Compound	Symmetry	Theory	Second-order elastic constant C44 [GPa]
ordered Hg3GeTe1.5Se0.5P2	Amm2	ML-r2SCAN+rVV10	21.1